| formula | symmetry | system | method | ionization potential (IP) [eV] |
|---|---|---|---|---|
| tetragonal AlCrNiO4 | P4122, tetragonal | (110)-oriented surface | ML-r²SCAN+U | 5.27 |
| trigonal As2B4O9 | P3, trigonal | (02-21)-oriented surface | ML-DFT (r2SCAN) | 7.00 |
| orthorhombic CN2Zn | Cmc21, orthorhombic | (110)-oriented surface | ML-DFT (r2SCAN) | 6.09 |
| BaBiAlS4 | P-1 | (100) surface | ML-DFT (r2SCAN) | 5.71 |
| orthorhombic InMg2SbTe2 | Imm2, orthorhombic | (010)-oriented surface | ML-r²SCAN+rVV10 | 5.34 |
| triclinic BaO7P2Zn | P-1, triclinic | (111)-oriented surface | ML-DFT (r2SCAN) | 6.74 |
| Mn4Cu7BiI14Cl2 | P21/c | (100) surface | ML-r²SCAN+D4 | 5.38 |
| triclinic B2O6Zn3 | P-1, triclinic | (101)-oriented surface | ML-r²SCAN+rVV10 | 6.83 |